Estimates for ideal, clean interfaces

film of Fm-3m Rh(111) on I4/mmm ZrH2(101) by estimated r²SCAN+rVV10 -> work of separation W_sep 3.7 J/m2
P63mc BeO(0001)A on Fdd2 PdF4(010) by estimated r²SCAN+rVV10 -> work of separation W_sep 2.8 J/m2
Pm-3m MgPd(110) on Fd-3m TiW(111) [bcc (111)] by estimated r²SCAN+rVV10 -> work of separation W_sep 2.8 J/m2
film of P-3m1 Ta2C(10-10) on Pna21 ZnSiN2(100) by estimated r²SCAN+rVV10 (remark: this method failed a lab check: work of separation) -> work of separation W_sep 4.4 J/m2
P6/mmm TaB2(10-11) on P42/mnm ZnF2(101) by estimated r²SCAN+rVV10 (remark: this method failed a lab check: work of separation) -> work of separation W_sep 1.2 J/m2
P6222 NbSi2(10-10) on P21/m HfSe3(001) by estimated r²SCAN+rVV10 (remark: this method failed a lab check: work of separation) -> work of separation W_sep 1.4 J/m2
film of Fm-3m TiN(100) on I41/a CaZnF4(112) by estimated r²SCAN+rVV10 (remark: this method failed a lab check: work of separation) -> work of separation W_sep 1.1 J/m2
film of Pnnm Ti2Se(010) on R-3 CrGeTe3(0001) by estimated r²SCAN+rVV10 (remark: this method failed a lab check: work of separation) -> work of separation W_sep 1.4 J/m2
film of Pa-3 SrN2O6(100) on I-42d CaGeN2(001) by estimated r²SCAN+rVV10 -> work of separation W_sep 1.1 J/m2
film of Pm-3m LiTl(110) on I4/mmm Gd2BiO2(001) by estimated r²SCAN+rVV10 -> work of separation W_sep 1.4 J/m2
film of R-3c Ti2O3(11-20) on P63/mmc PtSn(10-11) by estimated r²SCAN+rVV10 -> work of separation W_sep 1.6 J/m2
film of Pm-3n Mo3Si(100) on P6/mmm AlB2(0001) by estimated r²SCAN+rVV10 -> work of separation W_sep 3.8 J/m2